Learned estimates of DFT results for materials that may not exist:

ML-r²SCAN shifted to the HSE06 gap run on KLi2SiF8 [P-1, #2] finished: direct absorption onset at α = 10 μm⁻¹ = 4.79 eV